A fitted model's guesses.

crystal; symmetry; case; method; remark; result
LaY4Te5; Immm; (001) surface; ML-r²SCAN+rVV10; -; WF 2.95 eV
Hf2Cr4C3; C2/m; -; ML-r2SCAN meta-GGA; -; estimated VBM–CBM gap 0.00 eV
amorphous Sn75Ti25 oxide; -; -; ML-r²SCAN+rVV10; a learned potential made the glass; energy of formation ΔEf -2.13 eV per atom
amorphous Hf0.8B0.2O1.9–SiGe interface; -; -; ML-r²SCAN with hybrid band edges; "a learned potential made the glass; this method failed a lab check"; CBM of Hf0.8B0.2O1.9 relative to SiGe 2.18 eV
YMg(111) [Pm-3m]/BaMoO4(001) [I41/a] Schottky contact; -; -; ML-r²SCAN+rVV10 with HSE06 band edges; this method failed a lab check; Schottky barrier Φn 0.50 eV
amorphous LaPO4–4H-SiC interface; -; -; ML-r²SCAN with hybrid band edges; "a learned potential made the glass; this method failed a lab check"; CBM of LaPO4 relative to 4H-SiC 2.69 eV
AcF3; P63/m; -; ML-HSE06 hybrid DFT; -; electronic part of the relative permittivity (εel) 2.39
non-crystalline Te0.69P0.2Se0.11; -; -; ML-r²SCAN+rVV10; a learned potential made the glass; mass per unit volume 5.15 g/cm3
Tl5Te2I; I4/mcm; -; ML-r²SCAN and r²SCAN+rVV10; -; electronic part of the relative permittivity (εel) 13.3
Ca4Sb2O(001) [I4/mmm] on top of CuInSe2(110) [I-42d], coincidence cell 2; -; -; ML-r²SCAN+rVV10; this method failed a lab check; ideal work of separation 0.61 J m-2
La3In2; P4/mbm; -; ML-r2SCAN meta-GGA; -; Drude plasma frequency 2.19 eV
film of crystalline Pt3Ru on amorphous Al2O3, with 4.5 O/nm² at the interface; -; -; ML-r2SCAN meta-GGA; "a learned potential made the glass; this method failed a lab check"; effective work function of the metal on the dielectric 6.21 eV
1L-BiOBr/Sn(100); -; -; ML-r²SCAN+rVV10; -; ideal work of separation (unrelaxed) 0.28 J m-2
Hf2GeP3; P-4m2; -; ML-r2SCAN meta-GGA; -; Drude plasma frequency 4.33 eV
Na3Li3Ta8ZnCuO24; P21; -; ML-r2SCAN meta-GGA; -; static relative permittivity 45.0
TlCoMn2O6(2-1-12); P-31m; -; ML-r²SCAN+U; -; VBM depth below vacuum 5.69 eV
HfAl3 on c-BN(110); -; -; ML-r2SCAN meta-GGA; -; interface energy per unit area 3.26 J m-2
TiW(100) [Fd-3m] [bcc (100)]/RbI(110) [Fm-3m] Schottky contact, coincidence cell 3; -; -; ML-r²SCAN+rVV10 with HSE06 band edges; this method failed a lab check; Schottky barrier Φn 0.83 eV
Rb3Sc2UAs2S4; C2/m; -; ML-r2SCAN meta-GGA; -; effective mass of a hole (m*h) 6.3 m_e
PtAl2 on Si(100), with interfacial Ge; -; -; ML-r²SCAN with HSE06 band edges; this method failed a lab check; Schottky barrier Φn 0.64 eV
NdAuO3(010); Pnma; -; ML-r2SCAN meta-GGA; 4f levels left out; VBM depth below vacuum 6.03 eV
C7H6ClNO5; P-1; -; ML-r²SCAN+rVV10; -; CBM effective mass 6.3 m_e
film of HfIr on amorphous HfSiO4; -; -; ML-r2SCAN meta-GGA; a learned potential made the glass; work of separation W_sep without relaxation 2.58 J m-2
Ho2GeO5; P21/c; Nb_O defect, in the growth that favours it most; ML-r²SCAN with HSE06 band edges; further charges may be stable; energy of defect formation with the Fermi level at the gap centre 4.69 eV